Output of a DFT surrogate for known or invented materials (not first-principles results):

| formula | symmetry | case | method | remark | result |
|---|---|---|---|---|---|
| NaBiO$_{2}$ | #166 | neutral sodium-site vacancy (V$_{\mathrm{Na}}$), Na-rich regime | ML-r2SCAN+rVV10 | - | E$_{form}$ 3.14 eV |
| titanium disilicide (111) [Fddd]/calcium bromide (110) contact | - | - | ML-r2SCAN+rVV10 with HSE06 band edges | this method failed a lab check | barrier height Φ$_{Bn}$ 2.72 eV |
| In$_{2}$MoO$_{6}$ | #121 | (101) surface | ML-r²SCAN | - | surface energy per unit area 0.59 J m-2 |
| Nb | Im-3m | dilute V solute | ML-r²SCAN | - | impurity solution energy relative to its pure element 0.25 eV |
| Pb(001) on SrF2(110) (fluorite structure) | - | - | ML-r2SCAN+rVV10 with HSE06 band edges | - | barrier height Φ$_{Bn}$ 4.14 eV |
| Si$_{1-x}$Ge$_{x}$ (x = 0.6875)/MgS$_{1-x}$Te$_{x}$ (x = 0.125) interface on Ge(110) | - | - | ML-HSE06 + SOC | this method failed a lab check | conduction band lineup (MgS$_{0.875}$Te$_{0.125}$ measured from Si$_{0.3125}$Ge$_{0.6875}$) 0.43 eV |
| calcium fluoride (111)/copper indium oxide (11$\bar{2}$0) stack | - | - | ML-r2SCAN+rVV10 | this method failed a lab check | ideal work of separation 0.75 J m-2 |
| interface between cobalt disilicide and zinc oxide (000$\bar{1}$) | - | - | ML-r2SCAN with HSE06 band edges | this method failed a lab check | barrier height Φ$_{Bn}$ -0.02 eV |